Crystal	Symmetry	Functional	Predicted band-gap energy [eV]
Al15 Ga5 Pt12 Sc8	Cmc2₁, #36	ML-r²SCAN	0.00
Al1 In2 Pd1 Pt2 Ti3	Amm2, #38	ML-r²SCAN	0.00
Ac3 K1 Nb6 O20	Pnma, #62	ML-r²SCAN	2.71
Ba1 Gd1 Rb2 S4	P2/m, #10	ML-r²SCAN+rVV10	0.10
Sr2PdCd3	Cm	ML-GGA-PBEsol	0.00
Cu1 Ir2 Sb2	P4/nmm, #129	ML-r²SCAN+rVV10	0.00
Ca6Ga7O16	I-43d	ML-r²SCAN	0.00
Cu3 Te4 Zn1	I4̄2m, #121	ML-r²SCAN	0.00
Cs7Pb7O9(InO3)	R3	ML-r²SCAN+rVV10	2.24
ZrNbGa2	P4/mmm	ML-r²SCAN	0.00
Be2 Cu1 Mn1	P4/mmm, #123	ML-r²SCAN	0.00
Bi1 Cd16 F8 Sc7	Amm2, #38	ML-r²SCAN	0.00
Ca1 O7 W2	P1̄, #2	ML-r²SCAN	3.02
Mg1 Pt4 Si2 Y1	Amm2, #38	ML-r²SCAN	0.00
Mg1 N5 Nb3 Y1	C2/m, #12	ML-GGA-PBEsol	0.00
Cu1 P1 V1	Pnma, #62	ML-r²SCAN	0.00